Estimates for ideal, clean interfaces

compound, method, remark, work of separation [J/m²]
hexagonal Co(0001) deposited on Ru(0001), surrogate r²SCAN+rVV10, -, 4.7
MoN(11-20) deposited on In(101), surrogate r²SCAN+rVV10, -, 2.1
Cr2AlC(10-10) deposited on Ir3Ge7(110), surrogate r²SCAN+rVV10, -, 2.5
Fd-3m HfMo2(111) on C2 Ni5Ge3(100), surrogate r²SCAN+rVV10, -, 4.7
FePd(101) deposited on Si2CN4(100), surrogate r²SCAN+rVV10, this method failed a lab check: work of separation, 1.5
ZrC(100) deposited on Rb2PtC2(10-10), surrogate r²SCAN+rVV10, this method failed a lab check: work of separation, 0.3
Pm-3m FeNi3(111) on P6/mmm YCu5(11-21), surrogate r²SCAN+rVV10, -, 3.6
Sc(0001) coating on MgB-ended MgB2(10−14) (aluminium diboride structure), surrogate r²SCAN+rVV10, "this method has passed no lab check, and failed one on pairs that react", 3.2
HoHg(110) deposited on AuSn(0001), surrogate r²SCAN+rVV10, -, 2.5
Fm-3m PtIn2(111) on Fd-3m YPt2(100), surrogate r²SCAN+rVV10, -, 2.4
NiAl(110) coating on In2O3(110) (bixbyite structure), surrogate r²SCAN+rVV10, this method failed a lab check: a work of adhesion's change between two substrates, 1.9
RbLuSe2(0001) deposited on ZrCl2(0001), surrogate r²SCAN+rVV10, -, 0.2
Fm-3m Ir(110) on I4/mcm Ta2Ni(110), surrogate r²SCAN+rVV10, -, 6.8
ZrSe2(0001) deposited on CaF2(111), surrogate r²SCAN+rVV10, -, 0.3
GeS(100) deposited on cubic CuI(100), surrogate r²SCAN+rVV10, -, 0.4
Tl(0001) deposited on HoTl(111), surrogate r²SCAN+rVV10, -, 1.4
R-3m KLaTe2(10-11) on P42/mnm MgF2(101), surrogate r²SCAN+rVV10, -, 0.4
YMg(110) deposited on ZnSiO3(110), surrogate r²SCAN+rVV10, this method failed a lab check: work of separation, 2.2
YZn(110) deposited on Y4C5(010), surrogate r²SCAN+rVV10, -, 2.6
YNi2(100) deposited on BaTe3(001), surrogate r²SCAN+rVV10, this method failed a lab check: work of separation, 2.7
cubic C(111) deposited on BaMg2P2(10-11), surrogate r²SCAN+rVV10, -, 1.2
Li3Sb(111) deposited on PtS2(0001), surrogate r²SCAN+rVV10, -, 0.7
ZrSe3(101) deposited on AlNbO4(001), surrogate r²SCAN+rVV10, -, 0.3
Cu(100) deposited on ScAlCO(10-11), surrogate r²SCAN+rVV10, this method failed a lab check: work of separation, 2